{"compound": "LiLaF4", "space_group": "I41/a", "system": "(1 0 1) face, from the bulk band edges", "method": "ML-r2SCAN", "E_vac − E_VBM [eV]": 8.6}
{"compound": "ReRh4Ge6", "space_group": "I-42m", "system": "(1 0 2) face", "method": "an ML model of the study of adsorption in HSE06 (starting from r2SCAN's structures)", "E_ads of CO (HSE06) [eV]": -2.0}
{"compound": "glassy Al-doped Ta2O5 (21 cation % Al)", "method": "ML-r2SCAN+rVV10", "remark": "a learned potential made the glass", "Young's modulus E [GPa]": 93}
{"compound": "SrCa2BiN3", "space_group": "P4mm", "system": "(1 1 0) face", "method": "ML-LDA", "specific surface energy [J/m^2]": 0.6}
{"compound": "Al2CS", "space_group": "I-42d", "system": "Si_Al defect", "method": "an ML model of the study of a defect (r2SCAN, against HSE06's band edges, with one trapped carrier's self-interaction removed)", "remark": "further charges may be stable", "E_form (mid-gap Fermi level, growth conditions favoring the defect) [eV]": 0.3}
{"compound": "C8H15N3O3S", "space_group": "P-1", "system": "(011) surface", "method": "ML-r2SCAN+U", "E_vac − E_VBM [eV]": 5.6}
{"compound": "lanthanum aluminate (110) [Pm-3m] covered by Ni2In3(01-11) [P-3m1]", "method": "ML-r2SCAN+rVV10 with HSE06 band edges", "remark": "this method failed a lab check", "n-type SBH [eV]": 1.1}
{"compound": "copper aluminum oxide (11-20) [P63/mmc] grown on SrN2O6(111) [Pa-3]", "method": "ML-r2SCAN+rVV10 with HSE06 band edges", "band offset VBM(film) − VBM(substrate) [eV]": 4.0}
{"compound": "InGaSb (43.75% In)/AlGaSb (25% Al) heterostructure, (001) orientation, at the in-plane lattice constant of In0.875Al0.125As", "method": "ML-HSE06+SOC", "remark": "this method failed a lab check", "band offset CBM(second layer) − CBM(first layer) [eV]": 0.3}
{"compound": "LaGaSn2", "space_group": "P6/mmm", "system": "paired Sn-on-Ga and Ga-on-Sn antisites, charge: 0", "method": "ML-r2SCAN+rVV10", "energy cost of swapping two nearby atoms [eV]": 0.5}
{"compound": "CsCdAs", "space_group": "P63/mmc", "system": "interstitial H", "method": "ML-HSE06", "remark": "further charges may be stable", "donor level (+/0) above Ev [eV]": 0.6}
{"compound": "monolayer phosphorene on Td-MoTe2", "method": "ML-r2SCAN+rVV10 with HSE06 band edges", "remark": "this method failed a lab check", "n-type SBH [eV]": 0.9}